1. monoclinic Cs(H3AsO4)(H2AsO4) (P2_1/c, No. 14): ML-r2SCAN shifted to the HSE06 gap optical absorption edge at 1 μm⁻¹ (direct transitions only) 6.6 eV
2. triclinic Ca7MnTaW7O32 (P1, No. 1), temperature: 300 K: ML-r2SCAN+U median heat-carrier speed 2.4 km s⁻¹